Estimates for ideal, clean interfaces

Within ML-estimated r²SCAN+rVV10, YGa₂ (0001) with a Ni₂Ge (001) overlayer is found to have an interfacial work of separation of 3.58 J m⁻².

SiSe₂ (010) with a TlInSe₂ (211) overlayer was studied in ML-estimated r²SCAN+rVV10, where its interfacial work of separation equals 0.22 J m⁻².

Within ML-estimated r²SCAN+rVV10, Ag₂O₃ (010) with a Co₂Si (100) overlayer (remark: this method failed a lab check: work of separation) is found to have an interfacial work of separation of 5.55 J m⁻².

hexagonal NbN (101̄1) with a K (100) overlayer was studied in ML-estimated r²SCAN+rVV10, where its interfacial work of separation equals 0.78 J m⁻².

Cmce CoGe2(110) on P63/mmc PdTe(10-10) was studied in ML-estimated r²SCAN+rVV10, where its interfacial work of separation equals 1.74 J m⁻².

RbN₃ (112) with a VN (100) overlayer was studied in ML-estimated r²SCAN+rVV10 (remark: this method failed a lab check: work of separation), where its interfacial work of separation equals 0.63 J m⁻².

Ti₃AlN (110) with a SrSn (001) overlayer was studied in ML-estimated r²SCAN+rVV10, where its interfacial work of separation equals 1.91 J m⁻².

TbAsO₄ (110) with an InBi (001) overlayer was studied in ML-estimated r²SCAN+rVV10 (remark: this method failed a lab check: work of separation), where its interfacial work of separation equals 0.34 J m⁻².

YRh₂ (111) with a TiRe (100) overlayer was studied in ML-estimated r²SCAN+rVV10, where its interfacial work of separation equals 4.13 J m⁻².

MoN (112̄0) with a ZrRh₃ (110) overlayer was studied in ML-estimated r²SCAN+rVV10, where its interfacial work of separation equals 4.08 J m⁻².

Within ML-estimated r²SCAN+rVV10, HfSi₂ (021) with a Fe (110) overlayer is found to have an interfacial work of separation of 3.84 J m⁻².

C2/m Ni3Sn4(100) on Pnnm RuP2(010) was studied in ML-estimated r²SCAN+rVV10 (remark: this method failed a lab check: work of separation), where its interfacial work of separation equals 2.92 J m⁻².

Within ML-estimated r²SCAN+rVV10, Sr₂Si (001) with a hexagonal GaN (101̄0) overlayer is found to have an interfacial work of separation of 1.5 J m⁻².

Within ML-estimated r²SCAN+rVV10, FeP₂ (010) with a triclinic HfZrO₄ (001) [baddeleyite (001)] overlayer is found to have an interfacial work of separation of 1.6 J m⁻².

Within ML-estimated r²SCAN+rVV10, Sb₂Se₃ (100) with a Co₂MnGa (110) overlayer (remark: this method failed a lab check: work of separation) is found to have an interfacial work of separation of 1.71 J m⁻².

Ho (0001) with a Mo₃Si (111) overlayer was studied in ML-estimated r²SCAN+rVV10, where its interfacial work of separation equals 3.82 J m⁻².

Within ML-estimated r²SCAN+rVV10, TlBiTe₂ (0001) with a trigonal La₂O₃ (011̄1) overlayer is found to have an interfacial work of separation of 0.27 J m⁻².

Within ML-estimated r²SCAN+rVV10, ZnAl₂Se₄ (100) with a ZrOS (100) overlayer is found to have an interfacial work of separation of 1.35 J m⁻².

TiB (101) with a ZrRu (111) overlayer was studied in ML-estimated r²SCAN+rVV10, where its interfacial work of separation equals 4.93 J m⁻².

AlP (110) with a LuNiSb (110) overlayer was studied in ML-estimated r²SCAN+rVV10, where its interfacial work of separation equals 1.49 J m⁻².

R-3m Sb2Te3(0001) on P63/mmc K3As(0001) was studied in ML-estimated r²SCAN+rVV10, where its interfacial work of separation equals 0.45 J m⁻².

Within ML-estimated r²SCAN+rVV10, a Ce (111) coating on diamond-structured C (111) (remark: this method failed its lab check) is found to have an interfacial work of separation of 2.15 J m⁻².

R-3m BaNiF6(10-10) on Ibam Ba2ZnBi2(010) was studied in ML-estimated r²SCAN+rVV10, where its interfacial work of separation equals 2.29 J m⁻².

Ni₃C (101̄4) with a MgAu (110) overlayer was studied in ML-estimated r²SCAN+rVV10, where its interfacial work of separation equals 3.11 J m⁻².

Within ML-estimated r²SCAN+rVV10, tetragonal HfO₂ (001) with a K₂MgH₄ (001) overlayer is found to have an interfacial work of separation of 0.4 J m⁻².

Within ML-estimated r²SCAN+rVV10, Nb₂O₅ (100) with a CaMg₂Sb₂ (101̄1) overlayer is found to have an interfacial work of separation of 0.98 J m⁻².

Within ML-estimated r²SCAN+rVV10, BaAgP (101̄0) with a Li₃Sb (100) overlayer is found to have an interfacial work of separation of 0.8 J m⁻².

Within ML-estimated r²SCAN+rVV10, P4132 Mo3Al2C(110) on Fm-3m Ca(110) is found to have an interfacial work of separation of 2.48 J m⁻².

ZnTiO₃ (101̄4) with an Ag (111) overlayer was studied in ML-estimated r²SCAN+rVV10 (remark: this method failed a lab check: work of separation), where its interfacial work of separation equals 0.74 J m⁻².

Within ML-estimated r²SCAN+rVV10, ZrS₂ (0001) with a SrZnO₂ (101) overlayer is found to have an interfacial work of separation of 0.54 J m⁻².

Within ML-estimated r²SCAN+rVV10, Na₂S₅ (110) with an YPt₃ (110) overlayer (remark: this method failed a lab check: work of separation) is found to have an interfacial work of separation of 1.71 J m⁻².

Within ML-estimated r²SCAN+rVV10, MgPd (100) with an YbHg (111) overlayer is found to have an interfacial work of separation of 2.73 J m⁻².